| formula | symmetry | case | functional | remark | formation energy with Fermi level in mid gap [eV] |
|---|---|---|---|---|---|
| bismuth indium sulfide (Bi2In4S9) | P-3c1 | Ge_Bi, under the most favorable growth conditions for the defect | ML-r²SCAN with HSE06 band edges | further charges may be stable | 0.66 |
| Na4NpO5 | I4/m | Np vacancy, in the growth that favours it most | ML-r²SCAN with HSE06 band edges | further charges may be stable | 6.21 |
| Mg3TeSe2 | Immm | Mg_Te, under the most favorable growth conditions for the defect | ML-r²SCAN+rVV10 with HSE06 band edges | further charges may be stable | 1.34 |
| Ag2CdGeSe4 | I-42m | Ge_Cd, under the most favorable growth conditions for the defect | ML-r²SCAN with HSE06 band edges | further charges may be stable | 0.72 |